Output of a DFT surrogate for materials that may not exist

With ML-r²SCAN, we obtain for the Ti-Nb-Rh compound Ti₃NbRh in C2/m, #12 a Drude plasma frequency of 3.3 eV.

With ML-r2SCAN+rVV10, we obtain for barium yttrium telluride (BaY₃Te₄) in P6₃mc, #186 a Drude plasma frequency of 2.9 eV.

With ML-r²SCAN, we obtain for the Ba-Rh-Cu compound Ba₃Rh₄Cu₂ in C2/m, #12 a Drude plasma frequency of 2.3 eV.

With ML-r²SCAN, we obtain for the Ba-Pt-Sn compound Ba₂PtSn₃ in Fmmm, #69 a Drude plasma frequency of 2.5 eV.

With ML-r²SCAN, we obtain for the Sc-Ti-Ga compound ScTiGa₆ in P4/mmm, #123 a Drude plasma frequency of 5.7 eV.

With ML-r²SCAN, we obtain for the Sc-Ir-Sn compound ScIr₃Sn₂ in P-6m2, #187 a Drude plasma frequency of 4.9 eV.

Calculations on tantalum iridium selenide (Ta₂IrSe₆) in Pmc2₁, #26 with ML-r2SCAN+rVV10 yield a Drude plasma frequency of 1.7 eV.

With ML-r²SCAN, we obtain for iron scandium selenide (FeSc₆Se₅) in C2/m, #12 a Drude plasma frequency of 1.4 eV.